| formula | space group | case | method | remark | result |
|---|---|---|---|---|---|
| TiS3 | P21/m | interstitial Zn | an ML model of the study of a defect (r2SCAN+rVV10, against HSE06's band edges) | further charges may be stable | defect's formation energy in mid-gap, under the growth that favours it 1.9 eV |
| Dy₂O₃ | C2/m | Pr_Dy, under the most favorable growth conditions for the defect | ML-r2SCAN with HSE06 band edges | further charges may be stable | formation energy with Fermi level in mid gap 0.4 eV |
| Ga₇BN₈ | Cm | Be_B, under the most favorable growth conditions for the defect | ML-r2SCAN with HSE06 band edges | further charges may be stable | formation energy with Fermi level in mid gap -0.7 eV |
| Sb₂Si₂O₇ | C2/m | V_Si, under the most favorable growth conditions for the defect | ML-r2SCAN with HSE06 band edges | further charges may be stable | formation energy with Fermi level in mid gap 2.5 eV |
| MoS₂ | P6₃/mmc | Cl_S | an ML model of the study of a defect (r2SCAN+rVV10, against HSE06's band edges) | further charges may be stable | defect's formation energy in mid-gap, under the growth that favours it 1.0 eV |
| Cu₂MgSiTeSe₃ | Cm | As_Se, under the most favorable growth conditions for the defect | ML-r2SCAN with HSE06 band edges | further charges may be stable | formation energy with Fermi level in mid gap 0.7 eV |
| ordered Ba₀.₄Ca₀.₆O | P-1 | Mgᵢ | an ML model of the study of a defect (r2SCAN, against HSE06's band edges) | further charges may be stable | defect's formation energy in mid-gap, under the growth that favours it 0.3 eV |
| MgHgCd₂Se₄ | I-42m | Fe_Hg, under the most favorable growth conditions for the defect | ML-r2SCAN+rVV10 with HSE06 band edges | further charges may be stable | formation energy with Fermi level in mid gap 0.2 eV |
| K2Ag4S3 | C2/m | Dy-on-Ag substitution, under the most favorable growth conditions for the defect | ML-r2SCAN with HSE06 band edges | further charges may be stable | formation energy with Fermi level in mid gap 2.0 eV |
| FeP4 | C2/c | interstitial H | an ML model of the study of a defect (r2SCAN, against HSE06's band edges) | further charges may be stable | defect's formation energy in mid-gap, under the growth that favours it 1.6 eV |
| ZrSnS₃ | Pnma | F_S, under the most favorable growth conditions for the defect | ML-r2SCAN+rVV10 with HSE06 band edges | further charges may be stable | formation energy with Fermi level in mid gap 0.5 eV |
| Mn₂SiS₄ | C2/m | Ti_Mn, under the most favorable growth conditions for the defect | ML-r2SCAN+rVV10 with HSE06 band edges | further charges may be stable | formation energy with Fermi level in mid gap 0.8 eV |
| ordered Ge₀.₅Sn₀.₅S₂ | I-4 | Rh_Ge | an ML model of the study of a defect (r2SCAN, against HSE06's band edges) | further charges may be stable | defect's formation energy in mid-gap, under the growth that favours it 2.2 eV |
| MgIn₂O₄ | P2₁/m | Mg_In, under the most favorable growth conditions for the defect | ML-r2SCAN with HSE06 band edges | further charges may be stable | formation energy with Fermi level in mid gap 0.8 eV |
| Ga2AsP | R3m | Si on P's site, in the growth that favours it most | ML-r2SCAN+rVV10 with HSE06 band edges | further charges may be stable | formation energy with Fermi level in mid gap 0.1 eV |
| Ca2SiO4 | I4/mmm | interstitial Li | an ML model of the study of a defect (r2SCAN, against HSE06's band edges, with one trapped carrier's self-interaction removed) | further charges may be stable | defect's formation energy in mid-gap, under the growth that favours it 1.9 eV |
| Sr₉Bi₂Te₆ | P-4m2 | V_Sr, under the most favorable growth conditions for the defect | ML-r2SCAN+rVV10 with HSE06 band edges | further charges may be stable | formation energy with Fermi level in mid gap 1.3 eV |
| CuGa₅S₈ | C2 | V_S, under the most favorable growth conditions for the defect | ML-r2SCAN with HSE06 band edges | further charges may be stable | formation energy with Fermi level in mid gap 1.3 eV |
| Bi₄SiSe₇ | P-3m1 | Hᵢ | an ML model of the study of a defect (r2SCAN+rVV10, against HSE06's band edges) | further charges may be stable | defect's formation energy in mid-gap, under the growth that favours it 0.8 eV |
| Ba2CaAl2As4 | C2/m | La on Ba's site, in the growth that favours it most | ML-r2SCAN+rVV10 with HSE06 band edges | further charges may be stable | formation energy with Fermi level in mid gap 0.5 eV |
| InSbS | Cm | N_S, under the most favorable growth conditions for the defect | ML-r2SCAN+rVV10 with HSE06 band edges | further charges may be stable | formation energy with Fermi level in mid gap 2.4 eV |
| CsGaSe₂ | I-4m2 | Seᵢ, under the most favorable growth conditions for the defect | ML-r2SCAN+rVV10 with HSE06 band edges | further charges may be stable | formation energy with Fermi level in mid gap 1.1 eV |
| NaLi₂LaBi₂ | P-3m1 | Ruᵢ | an ML model of the study of a defect (r2SCAN+rVV10, against HSE06's band edges) | further charges may be stable | defect's formation energy in mid-gap, under the growth that favours it 2.5 eV |
| Li2PbGeS3 | R3m | La on Pb's site, in the growth that favours it most | ML-r2SCAN with HSE06 band edges | further charges may be stable | formation energy with Fermi level in mid gap 0.5 eV |
| Li₇TaO₆ | R3 | W_Ta, under the most favorable growth conditions for the defect | ML-r2SCAN with HSE06 band edges | further charges may be stable | formation energy with Fermi level in mid gap 0.1 eV |
| Zr₂O₂SeS | P2₁ | Fᵢ | an ML model of the study of a defect (r2SCAN+rVV10, against HSE06's band edges) | further charges may be stable | defect's formation energy in mid-gap, under the growth that favours it 2.2 eV |
| NaCoTiS3 | Pnma | Na vacancy, in the growth that favours it most | ML-r2SCAN with HSE06 band edges | further charges may be stable | formation energy with Fermi level in mid gap 0.2 eV |
| SrCaPbSe3 | I4mm | Pb on Sr's site, in the growth that favours it most | ML-r2SCAN with HSE06 band edges | further charges may be stable | formation energy with Fermi level in mid gap -0.1 eV |
| ordered Mg₀.₇₅Zn₀.₂₅S | P-43m | Li_Mg, under the most favorable growth conditions for the defect | ML-r2SCAN with HSE06 band edges | further charges may be stable | formation energy with Fermi level in mid gap 0.2 eV |
| Bi3Ga5O12 | Ia-3d | interstitial H | an ML model of the study of a defect (r2SCAN, against HSE06's band edges) | further charges may be stable | defect's formation energy in mid-gap, under the growth that favours it 1.1 eV |
| NaTaO3 | Pnma | Ti on Ta's site, in the growth that favours it most | ML-r2SCAN with HSE06 band edges | further charges may be stable | formation energy with Fermi level in mid gap 0.4 eV |
| Ca₃Y₂Sb₄ | P4₁ | V_Ca, under the most favorable growth conditions for the defect | ML-r2SCAN+rVV10 with HSE06 band edges | further charges may be stable | formation energy with Fermi level in mid gap 0.9 eV |